Surrogate-model predictions

Task: estimate the ML-predicted r²SCAN+rVV10 result for LaSn3(111) on top of Zr2InN(0001).
Answer: work of separation 3.34 J/m²

Task: estimate the ML-predicted r²SCAN+rVV10 result for Ru(0001) on top of Bi4Se3(0001).
Answer: work of separation 2.26 J/m²

Q: What does ML-predicted r²SCAN+rVV10 give for Fe(110) on WSi2(001) (molybdenum disilicide structure) (remark: this method has passed no lab check, and failed one on pairs that react)?
A: The work of separation is 4.27 J/m².

Q: What does ML-predicted r²SCAN+rVV10 give for Na(110) on V2O5(001) (shcherbinaite structure) (remark: this method failed a lab check: a work of adhesion's change between two substrates)?
A: The work of separation is 2.12 J/m².

Task: estimate the ML-predicted r²SCAN+rVV10 result for NbTe4(110) on top of Ta3S2(010).
Answer: work of separation 0.26 J/m²

Q: What does ML-predicted r²SCAN+rVV10 give for Pnma CoB(210) on Cmcm BaZnOS(010) (remark: this method failed a lab check: work of separation)?
A: The work of separation is 0.93 J/m².

Task: estimate the ML-predicted r²SCAN+rVV10 result for Cu(111) on top of ScGe(010).
Answer: work of separation 2.32 J/m²

Task: estimate the ML-predicted r²SCAN+rVV10 result for Rb2Se(111) on top of SeO2(100).
Answer: work of separation 0.42 J/m²

Task: estimate the ML-predicted r²SCAN+rVV10 result for hexagonal CdSe(0001)A on top of Mg4Nb2O9(0001).
Answer: work of separation 0.63 J/m²

Task: estimate the ML-predicted r²SCAN+rVV10 result for MnAs(10-11) on top of MgS(100) (remark: this method failed a lab check: work of separation).
Answer: work of separation 0.54 J/m²

Task: estimate the ML-predicted r²SCAN+rVV10 result for P6222 TaGe2(10-11) on R-3m KDyS2(10-11) (remark: this method failed a lab check: work of separation).
Answer: work of separation 0.86 J/m²

Q: What does ML-predicted r²SCAN+rVV10 give for Nb2B3(010) on top of CoB(001)?
A: The work of separation is 4.73 J/m².

Task: estimate the ML-predicted r²SCAN+rVV10 result for I4/mmm In(001) on Pm-3m BaSnO3(110) (remark: this method failed a lab check: work of separation).
Answer: work of separation 1.09 J/m²

Task: estimate the ML-predicted r²SCAN+rVV10 result for FePt(001) on top of ThTe(110).
Answer: work of separation 3.4 J/m²

Task: estimate the ML-predicted r²SCAN+rVV10 result for P4/mmm TiAl(001) on P4/mmm K2PdCl4(001) (remark: this method failed a lab check: work of separation).
Answer: work of separation 0.25 J/m²

Q: What does ML-predicted r²SCAN+rVV10 give for Pnma ZrPtGe(101) on Pnma BaCu2S2(100) (remark: this method failed a lab check: work of separation)?
A: The work of separation is 2.5 J/m².

Task: estimate the ML-predicted r²SCAN+rVV10 result for P6/mmm YGa2(0001) on Pnma IrSi(011).
Answer: work of separation 3.4 J/m²

Task: estimate the ML-predicted r²SCAN+rVV10 result for Ni3P(100) on top of cubic C(111) (remark: this method failed a lab check: work of separation).
Answer: work of separation 4.34 J/m²

Task: estimate the ML-predicted r²SCAN+rVV10 result for ZrSi2(001) on top of CuBSe2(110) (remark: this method failed a lab check: work of separation).
Answer: work of separation 0.98 J/m²

Task: estimate the ML-predicted r²SCAN+rVV10 result for Gd2BiO2(103) on top of Mg3Sb2(0001) (remark: this method failed a lab check: work of separation).
Answer: work of separation 1.09 J/m²

Q: What does ML-predicted r²SCAN+rVV10 give for Nb4N5(100) on top of Be(10-10)?
A: The work of separation is 3.09 J/m².

Q: What does ML-predicted r²SCAN+rVV10 give for Ni2B(101) on top of MnPd(001)?
A: The work of separation is 3.93 J/m².

Task: estimate the ML-predicted r²SCAN+rVV10 result for C2/c SnNb2O6(001) on P-3m1 SrMg2Bi2(10-11).
Answer: work of separation 1.17 J/m²

Q: What does ML-predicted r²SCAN+rVV10 give for Fe2O3(0001) on top of Bi2Te2S(0001)?
A: The work of separation is 0.48 J/m².

Q: What does ML-predicted r²SCAN+rVV10 give for P63/mmc Ti3AlC2(0001) on I-42d MgGeP2(110) (remark: this method failed a lab check: work of separation)?
A: The work of separation is 3.22 J/m².

Q: What does ML-predicted r²SCAN+rVV10 give for ZrGe2(001) on top of NiSb(10-10)?
A: The work of separation is 1.35 J/m².

Task: estimate the ML-predicted r²SCAN+rVV10 result for LaAsTe(001) on top of cubic HfO2(110).
Answer: work of separation 1.17 J/m²

Q: What does ML-predicted r²SCAN+rVV10 give for Mn2Au(110) on top of Sn(101)?
A: The work of separation is 1.77 J/m².

Task: estimate the ML-predicted r²SCAN+rVV10 result for Nb2GaC(0001) on top of SrPd5(11-21).
Answer: work of separation 4.51 J/m²

Task: estimate the ML-predicted r²SCAN+rVV10 result for CdZnTe2(112) [zincblende (110)] on top of Zn2SnO4(100) [spinel (110)].
Answer: work of separation 0.95 J/m²

Task: estimate the ML-predicted r²SCAN+rVV10 result for I4/mmm VNi3(101) on P-6m2 InSe(0001) (remark: this method failed a lab check: work of separation).
Answer: work of separation 1.78 J/m²

Task: estimate the ML-predicted r²SCAN+rVV10 result for PrCuS2(001) on top of SbI3(0001).
Answer: work of separation 0.3 J/m²